Estimates from a network trained on simulations for real and hypothetical materials

Within ML-r2SCAN+rVV10, PtTc3Hf2O9 (space group Pm-3m) is found to have a bulk modulus B of 262 GPa.

Within ML-HSE06 with spin–orbit coupling, In0.375Al0.625As/MgTe on GaSb(110) (remark: this method failed a lab check) is found to have an E_v(In0.375Al0.625As) - E_v(MgTe) of 0.58 eV.